Calculated results with some random noise added

Calculations on H migration by the interstitial mechanism in SiC (space group F-43m) (3C, charge +1) with approximate DFT-HSE06 yield a ΔEm for 3D migration of 0.69 eV. With approximate DFT-r2SCAN, we obtain for carbon hopping between interstitial positions in zincblende BN (+2 charge state) a ΔEm for 3D migration of 1.59 eV. Calculations on boron hopping between interstitial positions in monoclinic ZrO2 (+3 charge state) with approximate DFT-HSE06 yield an E_mig along [0 0 1] of 0.56 eV. With approximate DFT-HSE06, we obtain for In on Hf's site next to Ti on Hf's site in monoclinic HfO2 (space group P21/c) a (-1/-2) double acceptor level above the valence band of 4.38 eV.